Calculated results with some random noise added

A S atom occupying a C lattice site paired with a vanadium atom occupying a Si lattice site in 4H-silicon carbide was studied in approximate DFT-HSE06, where its ε(+/2+) − E$_{v}$ equals 0.64 eV.

The S$_{O}$-Li$_{i}$ complex in m-hafnium oxide was studied in approximate DFT-HSE06 (remark: some electrons of S_O–Li_i(0) may be the host's own; a level of S_O–Li_i may be missing), where its E$_{bind}$ (neutral pair from neutral constituents, isolated defects minus complex) equals 0.56 eV.

Within approximate DFT-HSE06, C on Al's site next to C on O's site in alpha-Al2O3 [R-3c] (remark: the host may rearrange around C_Al–C_O(+7); C_Al–C_O(+7) may not be converged; C_Al–C_O(+5) may not be converged; the host may rearrange around C_Al–C_O(+5); a level of C_Al–C_O may be missing) is found to have an ε(5+/7+) − E$_{v}$ of 0.72 eV.